Estimated by a model fitted to DFT

At the estimated HSE06 hybrid DFT level, v<sub>Hf</sub>-Li<sub>Hf</sub> in ordered Hf<sub>0.5</sub>Zr<sub>0.5</sub>O<sub>2</sub> (space group Pc) (chemically ordered alloy) (remark: shallow levels aren't counted) shows a (5-/7-) charge transition level below the CBM of 2.98 eV. At the ML-estimated HSE06 hybrid DFT level, v<sub>Ge</sub>-Bi<sub>Ge</sub> in diamond-cubic Ge (remark: shallow levels aren't counted) shows a (2-/3-) charge transition level below the CBM of 0.15 eV. At the ML-estimated HSE06 hybrid DFT level, F on P's site next to interstitial Fe in zinc-blende GaP (space group F-43m) (remark: shallow levels aren't counted) shows a (1+/0) charge transition level below the CBM of 1.28 eV. According to surrogate HSE06 hybrid DFT, Re<sub>C</sub>-Au<sub>Si</sub> in 3C-SiC (space group F-43m) (remark: shallow levels aren't counted) has a (0/1-) charge transition level below the CBM of 0.26 eV. At the ML-estimated HSE06 hybrid DFT level, Ti<sub>Ge</sub>-Cu<sub>Ge</sub> in α-quartz GeO<sub>2</sub> (space group P3<sub>1</sub>21) (remark: shallow levels aren't counted) shows a (1-/2-) charge transition level below the CBM of 2.02 eV. At the ML-HSE06 hybrid DFT level, Ga<sub>C</sub>-Al<sub>C</sub> in diamond (C) (remark: shallow levels aren't counted) shows a (1+/0) charge transition level below the CBM of 4.56 eV. According to surrogate HSE06 hybrid DFT, O on Ga's site next to S on O's site in beta-Ga2O3 (space group C2/m) (remark: shallow levels aren't counted) has a (0/1-) charge transition level below the CBM of 1.24 eV. According to ML-HSE06 hybrid DFT, Ti<sub>Hf</sub>-Ta<sub>Hf</sub> in monoclinic HfO<sub>2</sub> (remark: shallow levels aren't counted) has a (2+/1+) charge transition level below the CBM of 5.58 eV. According to estimated HSE06 hybrid DFT, Y<sub>Al</sub>-As<sub>N</sub> in wurtzite AlN (remark: shallow levels aren't counted) has a (2+/1+) charge transition level below the CBM of 4.58 eV. According to ML-HSE06 hybrid DFT, In<sub>Zr</sub>-Hf<sub>Zr</sub> in monoclinic ZrO<sub>2</sub> (space group P2<sub>1</sub>/c) (remark: shallow levels aren't counted) has a (1+/0) charge transition level below the CBM of 4.8 eV.